Machine-learning estimates, not calculations

compound & method & remark & result \\
\hline
Pm-3m Ti3AlN(100) on Ccce AuSn4(010) & estimated r2SCAN+rVV10 & - & work of separation per unit area 2.24 J/m² \\
YCu5(11-21) deposited on Ta(110) & estimated r2SCAN+rVV10 & - & work of separation per unit area 3.59 J/m² \\
R-3m RbTbSe2(0001) on P63/mmc BN(0001) & estimated r2SCAN+rVV10 & - & work of separation per unit area 0.2 J/m² \\
I4/mcm Mo5Si3(100) on P4/mmm K2PtCl4(001) & estimated r2SCAN+rVV10 & this method failed a lab check: work of separation & work of separation per unit area 1.62 J/m² \\
Cu(110) deposited on Sr3SiO5(110) & estimated r2SCAN+rVV10 & this method failed a lab check: work of separation & work of separation per unit area 1.05 J/m² \\
TaN(10-10) (P-6m2) deposited on In(001) & estimated r2SCAN+rVV10 & - & work of separation per unit area 1.15 J/m² \\
interface between Pt(111) and Zr-terminated SrZrO3(010) & estimated r2SCAN+rVV10 & this method failed a lab check: a work of adhesion's change between two substrates & interface separation energy 1.47 J/m² \\
BaZrO3(110) deposited on rhombohedral CuAlO2(01-12) & estimated r2SCAN+rVV10 & - & work of separation per unit area 1.5 J/m² \\
BAs(110) deposited on NdScO3(001) & estimated r2SCAN+rVV10 & - & work of separation per unit area 1.72 J/m² \\
AlNbO4(110) deposited on ZnTe(110) & estimated r2SCAN+rVV10 & - & work of separation per unit area 0.47 J/m² \\
RuO2(110) deposited on Cu2MgSiS4(010) & estimated r2SCAN+rVV10 & this method failed a lab check: work of separation & work of separation per unit area 1.07 J/m² \\
interface between La(001) and VN(001) & estimated r2SCAN+rVV10 & this method has passed no lab check, and failed one on pairs that react & interface separation energy 2.03 J/m² \\